Approximate values from a learned model for real and hypothetical materials (not first-principles results):

We ran ML-r2SCAN on InSnSb2Pt12 (Fm-3m) and found that its bare Drude plasma energy is 2.9 eV.

When monoclinic PtRuY4 (C2/c) is calculated with ML-r2SCAN, the C44 is 21 GPa.

When monoclinic FO3SnV (C2/m) is calculated with ML-r2SCAN+rVV10 shifted to the HSE06 gap, the 589 nm absorption coefficient due to k-conserving transitions is 0 per μm.

When orthorhombic Al3CoY4 (Pmm2) is calculated with ML-r2SCAN, the C66 is 65 GPa.